Estimates for ideal, clean interfaces

crystal & functional & remark & result \\
\hline
P63/mcm Nb5N6(10-10) on R-3c LaAlO3(01-12) & surrogate r²SCAN+rVV10 & this method failed a lab check: work of separation & separation work 2.42 J m-2 \\
rhombohedral RbDyO2 (10-14) with a rock-salt LiI (110) overlayer & surrogate r²SCAN+rVV10 & - & separation work 0.57 J m-2 \\
Im-3m Ta(110) on Pnma Cr3C2(001) & surrogate r²SCAN+rVV10 & - & separation work 5.78 J m-2 \\
I4/m Ti4O5(101) on P-3m1 CaCd2As2(0001) & surrogate r²SCAN+rVV10 & this method failed a lab check: work of separation & separation work 1.94 J m-2 \\
δ-NbN (100) with a tetragonal TaO2 (100) overlayer & surrogate r²SCAN+rVV10 & - & separation work 1.33 J m-2 \\
orthorhombic KAuO2 (001) with a cubic PbS (111) overlayer & surrogate r²SCAN+rVV10 & - & separation work 0.27 J m-2 \\
Re(0001) on KTaO3(110) (cubic perovskite structure) & surrogate r²SCAN+rVV10 & this method failed a lab check: a work of adhesion's change between two substrates & ideal work of separation (W_sep) 0.93 J m-2 \\
cubic Mg2Ge (111) with a cubic MgPd (111) overlayer & surrogate r²SCAN+rVV10 & this method failed a lab check: work of separation & separation work 2.51 J m-2 \\
rhombohedral NdAlO3 (11-20) with a cubic ScNiSb (110) overlayer & surrogate r²SCAN+rVV10 & - & separation work 1.41 J m-2 \\
cubic MgAg (100) with a C15 NdMg2 (111) overlayer & surrogate r²SCAN+rVV10 & - & separation work 1.94 J m-2 \\
rhombohedral BaSnF6 (10-10) with a CsCl-type TlCl (100) overlayer & surrogate r²SCAN+rVV10 & - & separation work 0.16 J m-2 \\
R-3c Ni3C(10-14) on Im-3m Ta(100) & surrogate r²SCAN+rVV10 & - & separation work 5.45 J m-2 \\
kagome CoSn (20-21) with a cubic Ir (100) overlayer & surrogate r²SCAN+rVV10 & - & separation work 4.16 J m-2 \\
P6/mmm ThIr5(11-21) on Im-3m Mo(110) & surrogate r²SCAN+rVV10 & - & separation work 4.97 J m-2 \\
Fm-3m La(111) on F-43m BN(110) & surrogate r²SCAN+rVV10 & this method failed a lab check: work of separation & separation work 1.7 J m-2 \\
bcc W (100) with a MAX-phase Ti2GaN (10-10) overlayer & surrogate r²SCAN+rVV10 & - & separation work 2.63 J m-2 \\